Formula & Functional & Remark & Static relative permittivity ε_r \\
\hline
a-TaCNH (atomic ratio Ta:C:N:H = 42:13:34:11, 2.494 g/cm3) & ML-r²SCAN & a learned potential made the glass & 17 \\